About these data: all values are estimated by a machine-learned model of the named method and are neither calculated nor measured. Some random noise has been added.

ML-r2SCAN | the Ti interstitial at the boundary between Si(111) and a film of Ni3Ge (Cu3Au type) (remark: an idealized interface) | segregation energy (energy change on moving the dopant from inside the semiconductor to its most stable interface site) | about -1.6 eV
[ML-r2SCAN] The bulk-to-interface segregation energy for Pd at an interstitial site at an interface site in the Ti (hcp)/Ge(110) stack (remark: an idealized interface) is -2.0 eV.
The binding energy (neutral pair relative to its separate neutral parts, positive if bound) for SiGe (F-43m) containing the Bi-on-Ge substitution and the Zn-on-Ge substitution as nearest neighbours, according to ML-HSE06, is about 1.3 eV.
Evaluating the binding energy (drop in energy from two distant neutral defects to one neutral pair) for SiGe (F-43m) containing Ba occupying one Si site and one H atom in place of a host Ge atom as nearest neighbours with ML-HSE06 gives 2.9 eV.
The predicted total association energy (energy released when the vacancy and all dopants come together, all species neutral) for a cluster of two Se and two P substituted next to a vacancy in germanium, using ML-HSE06, is about 7.05 eV.
ML-r2SCAN+rVV10 puts the relaxed work of separation for TiN(001) on Al-ended V2AlC(0001) (211 MAX structure) with 0.45 ML of B where the two meet (remark: this method has passed no lab check, and failed one on pairs that react) at 2.2 J/m².
At the ML-r2SCAN level, the relaxed adhesion energy (work per area to split the interface, minimized over which surface keeps the impurity) for the Al3Sc(111)/anti-CdI2-type Ta2C(0001) junction incorporating N impurities at 3.7e14 cm⁻² (remark: not checked against measurements) is about 3.2 J/m2.
ML-r2SCAN predicts the dopant segregation energy (positive if the dopant prefers the semiconductor interior to every interface site) for Be at a site normally held by Si at the plane of contact between TiAl3 and Si(001) (remark: an idealized interface) to be -1.92 eV.
Going by ML-HSE06, the binding energy (separated minus paired, all defects neutral) for a single Br atom replacing Se and an added Co atom on top of the layer on neighbouring sites in monolayer MoSe2 should be 1.86 eV.
